A fitted model's guesses for real and hypothetical materials

formula  space group  system  functional  remark  result
Ir (iridium)  Fm-3m, cubic  dilute Ni impurity  ML-r²SCAN  -  enthalpy of dissolution of the solute from its elemental form 0.2 eV
Ca5Si3 contact to AlGaN2 (10-10)  -  -  ML-r²SCAN  -  specific interface energy γ_i 0.7 J/m^2
Zn3Se4  Fd-3m, cubic  -  ML-r²SCAN  -  estimated band gap 0.0 eV
Mg2Sn2As3P  C2, monoclinic  -  ML-G0W0 with spin-orbit coupling  -  estimated band gap 1.6 eV
Rb3Au7  Cmmm  (201) surface  ML-r²SCAN  -  work function 3.0 eV
SiO2 (001) (P4_12_12) with a GeAsSe (001) overlayer  -  -  ML-r2SCAN+rVV10 with HSE06 band edges  -  valence band lineup (film measured from the substrate) 2.7 eV
monoclinic MoO2 (10-1)/SrF2 (111) contact, fit 2  -  -  ML-r2SCAN+rVV10 with HSE06 band edges  this method failed a lab check  Schottky barrier height for electrons 3.6 eV
AlGaAs (Al fraction 0.375)/InAsSb (Sb fraction 0.25) interface, pseudomorphic on InAs(001)  -  -  ML-HSE06 + spin-orbit coupling  this method failed a lab check  valence band lineup (first layer measured from the second layer) -0.2 eV
NbN contact to AlP (001)  -  -  ML-r²SCAN  -  specific interface energy γ_i 0.3 J/m^2
Sr8Sn5Bi3Sb2Pd12  P6_3/mmc, hexagonal  -  ML-r²SCAN  -  rigidity modulus 27 GPa
SrGe (strontium monogermanide)  Cmcm, orthorhombic  germanium vacancy diffusion, path: the easiest  ML-r2SCAN on a learned potential's paths  -  migration energy barrier 0.9 eV
a-Al0.9Ho0.1O0.91N0.39 on top of 4H-SiC  -  -  ML-r2SCAN with hybrid band edges  a learned potential made the glass; this method failed a lab check; 4f levels left out  electron barrier height 0.6 eV
Rb2ScGaO4  P2_1, monoclinic  -  ML-r²SCAN  -  effective hole mass 8 m₀
K2Zr2O5  Pnna  (001) surface  ML-r²SCAN  -  surface energy per unit area 0.7 J/m^2
Ba3MgTaSbO9  P3m1  -  ML-r²SCAN  -  estimated band gap 4.1 eV
CuAu (101)/S-ended 211 MAX-type Ti2SC (0001) interface  -  -  ML-r2SCAN+rVV10  this method failed a lab check  reversible work per unit area to separate the interface into two free surfaces 1.6 J/m^2